Surrogate-model predictions

* V₃S(101) deposited on Li₃Sb(111): surrogate r2SCAN+rVV10 (remark: this method failed a lab check: work of separation) interface separation energy 1.28 J/m2
* LuS(100) deposited on PdSi(101): surrogate r2SCAN+rVV10 interface separation energy 1.89 J/m2
* Cd(0001)–MgF₂(100) interface: surrogate r2SCAN+rVV10 (remark: this method failed a lab check: a work of adhesion's change between two substrates) work of interfacial separation per unit area 0.28 J/m2
* Tl(0001)–polar orthorhombic hafnia-type ZrO₂(110) interface: surrogate r2SCAN+rVV10 (remark: this method failed a lab check: a work of adhesion's change between two substrates) work of interfacial separation per unit area 0.64 J/m2
* NdCd(110) deposited on trigonal SiO₂(101̄0): surrogate r2SCAN+rVV10 (remark: this method failed a lab check: work of separation) interface separation energy 2.82 J/m2
* Ag(100) deposited on SrP(101̄0): surrogate r2SCAN+rVV10 (remark: this method failed a lab check: work of separation) interface separation energy 1.38 J/m2
* P-3m1 La2O3(0001) on P-3m1 MgAl2C2(0001): surrogate r2SCAN+rVV10 interface separation energy 1.04 J/m2
* Os(0001)–quartz-type SiO₂(0001) interface: surrogate r2SCAN+rVV10 (remark: this method failed a lab check: a work of adhesion's change between two substrates) work of interfacial separation per unit area 0.39 J/m2
* YB₄(001) deposited on TiSe(101̄0): surrogate r2SCAN+rVV10 interface separation energy 1.79 J/m2
* Re(0001)–α-silicon nitride-type Si₃N₄(101̄0) interface: surrogate r2SCAN+rVV10 (remark: this method failed its lab check) work of interfacial separation per unit area 2.72 J/m2
* Na(110) deposited on PtAl(110): surrogate r2SCAN+rVV10 interface separation energy 1.67 J/m2
* CoSi(100) deposited on HfIr₃(100): surrogate r2SCAN+rVV10 interface separation energy 4.74 J/m2
* LaPt₂(100) deposited on NbB(111): surrogate r2SCAN+rVV10 interface separation energy 3.37 J/m2
* TaRu(101) deposited on MoC(112̄0): surrogate r2SCAN+rVV10 interface separation energy 4.65 J/m2
* P-3m1 BaMg2As2(0001) on P63mc CdSe(0001)B: surrogate r2SCAN+rVV10 interface separation energy 1.03 J/m2
* P6/mmm YCu5(11-21) on Fm-3m Pd(111): surrogate r2SCAN+rVV10 interface separation energy 4.12 J/m2
* Hf(0001)–MgWO₄(010) interface: surrogate r2SCAN+rVV10 (remark: this method failed a lab check: a work of adhesion's change between two substrates) work of interfacial separation per unit area 2.32 J/m2
* Zr₃Te(100) deposited on AgCuS(010): surrogate r2SCAN+rVV10 (remark: this method failed a lab check: work of separation) interface separation energy 2.44 J/m2
* CaS(100) deposited on SnSe₂(0001): surrogate r2SCAN+rVV10 interface separation energy 0.34 J/m2
* TiC(100) deposited on AlSb(110): surrogate r2SCAN+rVV10 (remark: this method failed a lab check: work of separation) interface separation energy 1.09 J/m2
* TiN(100) deposited on Mo₃Al₂C(100): surrogate r2SCAN+rVV10 interface separation energy 3.01 J/m2
* Im-3m Na(100) on Immm K2PtS2(011): surrogate r2SCAN+rVV10 (remark: this method failed a lab check: work of separation) interface separation energy 0.35 J/m2
* Pnma GaO2H(100) on I-42d AgAlTe2(110): surrogate r2SCAN+rVV10 interface separation energy 0.64 J/m2
* CuAl₂(211) deposited on CuGaO₂(011̄2): surrogate r2SCAN+rVV10 (remark: this method failed a lab check: work of separation) interface separation energy 1.27 J/m2
* Ti₅Al₂C₃(0001) deposited on CoSn₂(100): surrogate r2SCAN+rVV10 interface separation energy 2.98 J/m2
* Rb₂PtC₂(112̄0) deposited on BaI₂(001): surrogate r2SCAN+rVV10 interface separation energy 0.86 J/m2
* TaN(112̄0) (P6̄m2) deposited on CuBSe₂(101): surrogate r2SCAN+rVV10 (remark: this method failed a lab check: work of separation) interface separation energy 2.14 J/m2
* ZrB₁₂(100) deposited on TaB(010): surrogate r2SCAN+rVV10 interface separation energy 4.86 J/m2
* InGaN₂(110) [wurtzite (10-10)] deposited on Li₂O(111): surrogate r2SCAN+rVV10 interface separation energy 1.52 J/m2
* HfSiS(001) deposited on CuSe₂(101): surrogate r2SCAN+rVV10 interface separation energy 0.3 J/m2
* CsGeI₃(112̄0) deposited on AgGaS₂(101): surrogate r2SCAN+rVV10 interface separation energy 0.31 J/m2
* I4/mcm Hf2Si(101) on I4/mmm Ba2HfS4(110): surrogate r2SCAN+rVV10 (remark: this method failed a lab check: work of separation) interface separation energy 1.62 J/m2